Estimated by a model fitted to DFT

* ScPO₄(100)/CdGeAs₂(101): surrogate r2SCAN+rVV10 interface separation energy 0.53 J m-2
* BaS(100)/TaRuSb(110): surrogate r2SCAN+rVV10 interface separation energy 0.95 J m-2
* R-3m Y2C(10-14) on I4/mmm Gd2BiO2(103): surrogate r2SCAN+rVV10 interface separation energy 1.89 J m-2
* Pd(111)/TiNiSn(110): surrogate r2SCAN+rVV10 (remark: this method failed a lab check: work of separation) interface separation energy 4.18 J m-2
* P-3m1 Zr5Te6(10-11) on C2/m SrBi2O4(100): surrogate r2SCAN+rVV10 (remark: this method failed a lab check: work of separation) interface separation energy 0.42 J m-2
* I4/mcm V5Si3(100) on Pnma Rb2ZnCl4(011): surrogate r2SCAN+rVV10 (remark: this method failed a lab check: work of separation) interface separation energy 0.91 J m-2
* YGe(001)/Sn(100): surrogate r2SCAN+rVV10 interface separation energy 1.4 J m-2
* TiO₂(101) (P4₂/mnm)/KAgO(110): surrogate r2SCAN+rVV10 interface separation energy 0.82 J m-2
* Na(110)–TaN-terminated Ta₂N(−12−11) interface: surrogate r2SCAN+rVV10 (remark: this method has passed no lab check, and failed one on pairs that react) work of interfacial separation per unit area 1.21 J m-2
* P63/mmc Pt2Si3(0001) on Fm-3m Ni(110): surrogate r2SCAN+rVV10 interface separation energy 4.43 J m-2
* Zr(0001) on TiO2(001) (anatase structure): surrogate r2SCAN+rVV10 (remark: this method failed a lab check: a work of adhesion's change between two substrates) work of interfacial separation per unit area 2.81 J m-2
* Mo₂B(001)/Ru(0001): surrogate r2SCAN+rVV10 interface separation energy 5.56 J m-2